P63/mmc AuSn(0001) on F-43m BeS(110) was studied in ML-r²SCAN+rVV10 (remark: this method failed a lab check), where its work of separation equals 0.45 J/m².

tetragonal NbO$_2$(101) on a hexagonal CdS(10-10) substrate, lattice match 2 was studied in ML-r²SCAN+rVV10 (remark: this method failed a lab check), where its work of separation equals 0.77 J/m².

Within ML-r²SCAN+rVV10, tetragonal Nb$_4$O$_5$(100) on a cubic NaBr(100) substrate (remark: this method failed a lab check) is found to have a work of separation of 0.71 J/m².

Within ML-r²SCAN+rVV10, Pm-3m RuAl(100) on I-42d CuGaS2(110) (remark: this method failed a lab check) is found to have a work of separation of 3.24 J/m².

Within ML-r²SCAN+rVV10, hexagonal V$_2$AlC(0001) on a cubic PbSe(110) substrate (remark: this method failed a lab check) is found to have a work of separation of 2.74 J/m².

Within ML-r²SCAN+rVV10, tetragonal Nb$_5$Ge$_3$(211) on an orthorhombic RuB$_2$(100) substrate (remark: this method failed a lab check) is found to have a work of separation of 4.00 J/m².

body-centered cubic W(100) on an orthorhombic Te$_2$SO$_7$(010) substrate, lattice match 2 was studied in ML-r²SCAN+rVV10 (remark: this method failed a lab check), where its work of separation equals 1.65 J/m².

Within ML-r²SCAN+rVV10, Fm-3m Cs2TeCl6(100) on P63/mmc CuAlO2(10-10), fit 2 (remark: this method failed a lab check) is found to have a work of separation of 0.25 J/m².

Within ML-r²SCAN+rVV10, orthorhombic YGe(010) on a cubic ZrO$_2$(111) substrate (remark: this method failed a lab check) is found to have a work of separation of 1.21 J/m².

cubic BaF$_2$(110) on a β-SiB$_3$(110) substrate was studied in ML-r²SCAN+rVV10 (remark: this method failed a lab check), where its work of separation equals 1.01 J/m².

Within ML-r²SCAN+rVV10, tetragonal TiGa$_3$(101) on a hexagonal PtSn(10-10) substrate (remark: this method failed a lab check) is found to have a work of separation of 2.25 J/m².

tetragonal BaNb$_7$O$_9$(001) on a C49 ZrSi$_2$(021) substrate, lattice match 4 was studied in ML-r²SCAN+rVV10 (remark: this method failed a lab check), where its work of separation equals 1.16 J/m².

Within ML-r²SCAN+rVV10, anosovite-type Ta$_3$N$_5$(110) on a trigonal HfSe$_2$(0001) substrate (remark: this method failed a lab check) is found to have a work of separation of 0.44 J/m².

Within ML-r²SCAN+rVV10, orthorhombic YBO$_3$(100) on a NaAlS$_2$(101) (I-42d) substrate (remark: this method failed a lab check) is found to have a work of separation of 1.34 J/m².

Fm-3m BaTe(100) on F-43m ScNiSb(110) was studied in ML-r²SCAN+rVV10 (remark: this method failed a lab check), where its work of separation equals 0.86 J/m².

P4/mmm TaRu(101) on I41/amd MoB(001) was studied in ML-r²SCAN+rVV10 (remark: this method failed a lab check), where its work of separation equals 5.05 J/m².

Within ML-r²SCAN+rVV10, tetragonal NiSi$_3$P$_4$(100) on a cubic RbF(100) substrate (remark: this method failed a lab check) is found to have a work of separation of 0.18 J/m².

Within ML-r²SCAN+rVV10, Immm Ti3B4(001) on Fd-3m Si(100) (remark: this method failed a lab check) is found to have a work of separation of 2.99 J/m².

hexagonal Ti(0001) on a B1 LuN(100) substrate was studied in ML-r²SCAN+rVV10 (remark: this method failed a lab check), where its work of separation equals 2.52 J/m².

Within ML-r²SCAN+rVV10, MAX-phase V$_2$GaC(10-10) on a tetragonal Ga$_2$AsP(112) [zincblende (110)] substrate (remark: this method failed a lab check) is found to have a work of separation of 1.12 J/m².

Within ML-r²SCAN+rVV10, tetragonal Ga$_2$AsP(100) [zincblende (110)] on a hexagonal Dy(0001) substrate, lattice match 2 (remark: this method failed a lab check) is found to have a work of separation of 2.61 J/m².

P63/mmc Pt2B(0001) on Pa-3 PdSb2(100) was studied in ML-r²SCAN+rVV10 (remark: this method failed a lab check), where its work of separation equals 2.24 J/m².

Within ML-r²SCAN+rVV10, tetragonal NbAs(001) on a monoclinic Cu$_6$Sn$_5$(110) substrate (remark: this method failed a lab check) is found to have a work of separation of 3.20 J/m².

Within ML-r²SCAN+rVV10, monoclinic BaBiO$_3$(111) on a rock-salt NbN(100) substrate (remark: this method failed a lab check) is found to have a work of separation of 2.69 J/m².